Estimated by a model fitted to DFT

Formula	Space group	System	Functional	Result
4H-SiC	-	F on C's site next to Se on C's site	ML-predicted HSE06	binding energy (positive if they attract) (between neutral defects) 1.65 eV
monoclinic HfO2	P21/c	C-on-O substitution next to Ag substituting for Hf	ML-HSE06	association energy for Ag_Hf(-3) + C_O(+1) → Ag_Hf–C_O(-2) 1.93 eV
Hf0.5Zr0.5O2 in hafnia's polar orthorhombic form, with Hf and Zr in alternate (001) planes	-	complex of tungsten replacing a hafnium atom and zinc in place of one hafnium atom	ML-predicted HSE06	binding energy of the pair in charge state +2 0.48 eV
monoclinic ZrO2	P21/c	interstitial F in the first coordination shell of a single C atom replacing Zr	surrogate HSE06	binding energy associated with C_Zr(+2) + F_i(+1) → C_Zr–F_i(+3) 1.06 eV
wurtzite ZnO	-	interstitial Cr next to interstitial Ni	surrogate HSE06	binding energy associated with Cr_i(+1) + Ni_i(+1) → Cr_i–Ni_i(+2) -0.08 eV
β-Ga2O3	-	La on Ga's site next to Ta on Ga's site	surrogate HSE06	binding energy (Fermi level at the conduction band's bottom) 0.17 eV
h-BN	P63/mmc	lanthanum replacing a boron atom next to a H_i interstitial	estimated HSE06	binding energy of the complex formed via La_B(0) + H_i(-1) → La_B–H_i(-1) 1.16 eV
α-quartz SiO2	-	B in place of one Si atom paired with a Si vacancy	surrogate HSE06	binding energy for B_Si(0) + v_Si(0) → B_Si–v_Si(0) 1.58 eV
InGaZnO4	P2/m	nearest-neighbor pair of substitutional Sn on the Zn sublattice and Na replacing a Ga atom, an ordered alloy	estimated HSE06	neutral complex dissociation energy 5.65 eV
alpha-GaN	-	Mo_Ga-Zn_Ga complex	ML-estimated HSE06	energy lowering upon pairing, Mo_Ga(+2) + Zn_Ga(-1) → Mo_Ga–Zn_Ga(+1) 1.02 eV
wurtzite AlN	P63mc	Te_N-Y_Al pair	estimated HSE06	complex binding energy for total charge -1 0.55 eV
cubic In2O3	-	first-neighbour pair formed by an interstitial C atom and S substituting for O	ML-predicted HSE06	defect-pair binding energy for S_O(+2) + C_i(+4) → S_O–C_i(+6) -1.86 eV
α-quartz GeO2	P3121	Ca_Ge-H_i pair	ML-HSE06	pair binding energy (Ca_Ge(-1) + H_i(+1) → Ca_Ge–H_i(0)) 2.04 eV
diamond cubic Si	Fd-3m	Au_Si-Ni_i complex	surrogate HSE06	reaction energy gain for Au_Si(-1) + Ni_i(0) → Au_Si–Ni_i(-1) 0.71 eV
diamond-cubic Ge	Fd-3m	Zn in place of one Ge atom paired with a Cr atom at an interstitial site	ML-predicted HSE06	defect-pair binding energy for Zn_Ge(-2) + Cr_i(+2) → Zn_Ge–Cr_i(0) 1.47 eV
corundum (Al2O3)	-	Hf_Al-Ni_Al pair	ML-estimated HSE06	binding energy of the -4 complex 0.9 eV